Estimates for ideal, clean interfaces

* Mg(0001) on B-terminated AlB2(0001) (aluminium diboride type): estimated r²SCAN+rVV10 (remark: this method has passed no lab check, and failed one on pairs that react) work of separation 2.87 J/m²
* Pa-3 PdSb2(111) on P63/mmc Hf3Al3C5(0001): estimated r²SCAN+rVV10 work of separation 2.82 J/m²
* Fm-3m Al(100) on Fm-3m NdN(100): estimated r²SCAN+rVV10 (remark: this method failed a lab check: work of separation) work of separation 1.3 J/m²
* V2AlC(0001)/RbYS2(11-20): estimated r²SCAN+rVV10 (remark: this method failed a lab check: work of separation) work of separation 1.65 J/m²
* SrSe(100)/GaSb(110): estimated r²SCAN+rVV10 work of separation 0.29 J/m²
* Cmcm Hf3AlN(001) on Fm-3m MgO(100): estimated r²SCAN+rVV10 (remark: this method failed a lab check: work of separation) work of separation 0.87 J/m²
* SrRuO3(010)/ilmenite-type CaSnO3(10-14): estimated r²SCAN+rVV10 (remark: this method failed a lab check: work of separation) work of separation 1.45 J/m²
* P-6m2 MoP(0001) on P-3m1 CaMg2Bi2(0001): estimated r²SCAN+rVV10 (remark: this method failed a lab check: work of separation) work of separation 2.16 J/m²
* PdGe(101)/HoRh(110): estimated r²SCAN+rVV10 work of separation 2.77 J/m²
* NdHg(111)/rhombohedral InSe(0001): estimated r²SCAN+rVV10 (remark: this method failed a lab check: work of separation) work of separation 1.42 J/m²
* Y5Si3(10-10)/LaP(100): estimated r²SCAN+rVV10 (remark: this method failed a lab check: work of separation) work of separation 1.7 J/m²
* Ca(111)/β-W(100): estimated r²SCAN+rVV10 work of separation 2.65 J/m²
* YGe3(010)/Ir3Si(110): estimated r²SCAN+rVV10 work of separation 5.03 J/m²
* Mo3Al2C(100)/CuInSe2(110): estimated r²SCAN+rVV10 (remark: this method failed a lab check: work of separation) work of separation 1.87 J/m²
* SrPd5(10-10)/HfRu(110): estimated r²SCAN+rVV10 work of separation 4.36 J/m²
* MgPd(110)/WS2(0001): estimated r²SCAN+rVV10 (remark: this method failed a lab check: work of separation) work of separation 0.77 J/m²